Within ML-r2SCAN, LiOH·H2O (P21/c) is found to have an optical dielectric constant of 2.24.
Zn2GeO4 (Fd-3m) was studied in ML-HSE06, where its optical dielectric constant equals 3.79.
Within ML-HSE06, In2(TeO3)3 (Pnma) is found to have an optical dielectric constant of 4.11.
Cr3(PO4)2 (chromous phosphate) (P2221) was studied in ML-r2SCAN+U and HSE06, where its optical dielectric constant equals 3.13.